ML-DFT-r2SCAN predicts that Sc₂MgAu₄Ge₃ (space group P-4m2, tetragonal) has an elastic constant C13 of 89 GPa. ML-r2SCAN+U gives Eu3BiFe2O9 (space group P-3m1) an elastic constant C13 of 112 GPa. ML-DFT-r2SCAN gives NdLaMg4Pt2 (space group R3) an elastic constant C13 of 44 GPa. ML-DFT-r2SCAN predicts that CePd₃As₂ (space group C2/m, monoclinic) has an elastic constant C13 of 96 GPa. ML-DFT-r2SCAN gives GaCrCoO₆ (space group P4₂nm, tetragonal) an elastic constant C13 of 160 GPa. ML-DFT-r2SCAN gives Ni₃Cu₇Ge₂ (space group P-3m1, trigonal) an elastic constant C13 of 106 GPa. ML-DFT-r2SCAN gives AgIrS₂ (space group P2₁/m, monoclinic) an elastic constant C13 of 75 GPa. ML-DFT-r2SCAN predicts that LaIrRh₄ (space group P6/mmm, hexagonal) has an elastic constant C13 of 123 GPa. ML-DFT-r2SCAN predicts that Hf₈C₃As₂ (space group C2/m, monoclinic) has an elastic constant C13 of 96 GPa. ML-DFT-r2SCAN predicts that Sr₂Bi₄CuSb₃ (space group P-4m2, tetragonal) has an elastic constant C13 of 34 GPa. ML-DFT-r2SCAN gives Hf₇Ta₂Si₅Ge₁₂ (space group I4/m, tetragonal) an elastic constant C13 of 70 GPa. ML-DFT-r2SCAN predicts that LuMnCoGe2 (space group I4/mmm) has an elastic constant C13 of 68 GPa.